{"formula": "Cs4LiGa3HgH13", "sg": "R3m, no. 160", "xc": "ML-r2SCAN", "cohesive energy of the solid [eV per atom]": 2.26}
{"formula": "RhAu2", "sg": "I4/mmm, no. 139", "xc": "ML-r2SCAN", "cohesive energy of the solid [eV per atom]": 4.01}
{"formula": "Th2Np2N7", "sg": "Fd-3m", "xc": "ML-r2SCAN", "cohesive energy of the solid [eV per atom]": 6.45}
{"formula": "CaZn3Al2", "sg": "P6/mmm", "xc": "ML-r2SCAN", "cohesive energy of the solid [eV per atom]": 2.47}
{"formula": "Mg2Zn2Ga4Rh3", "sg": "P1, no. 1", "xc": "ML-r2SCAN", "cohesive energy of the solid [eV per atom]": 3.52}
{"formula": "C10H12CdF4O4", "sg": "P-1", "xc": "ML-r2SCAN+rVV10", "cohesive energy of the solid [eV per atom]": 4.60}
{"formula": "Al2Pt5In", "sg": "Pbam", "xc": "ML-r2SCAN", "cohesive energy of the solid [eV per atom]": 5.55}
{"formula": "CaCoRuSb2", "sg": "I-4m2, no. 119", "xc": "ML-r2SCAN", "cohesive energy of the solid [eV per atom]": 4.01}
{"formula": "Ba2COsO6", "sg": "R-3m, no. 166", "xc": "ML-r2SCAN", "cohesive energy of the solid [eV per atom]": 5.83}
{"formula": "Ti6Si5", "sg": "C2/m, no. 12", "xc": "ML-r2SCAN+rVV10", "cohesive energy of the solid [eV per atom]": 5.68}
{"formula": "Y5Sn3", "sg": "P63/mcm", "xc": "ML-r2SCAN", "cohesive energy of the solid [eV per atom]": 4.68}
{"formula": "Fe5OsBe4Si6", "sg": "P4/mmm, no. 123", "xc": "ML-r2SCAN", "cohesive energy of the solid [eV per atom]": 4.90}
{"formula": "NbB3O6", "sg": "R3m", "xc": "ML-r2SCAN", "cohesive energy of the solid [eV per atom]": 6.68}
{"formula": "SrSb2O4", "sg": "C2/m, no. 12", "xc": "ML-r2SCAN+rVV10", "cohesive energy of the solid [eV per atom]": 4.78}
{"formula": "RhSiSe3", "sg": "C2, no. 5", "xc": "ML-r2SCAN+rVV10", "cohesive energy of the solid [eV per atom]": 4.25}
{"formula": "TaZn8Co4W3", "sg": "Pm-3m, no. 221", "xc": "ML-r2SCAN", "cohesive energy of the solid [eV per atom]": 3.82}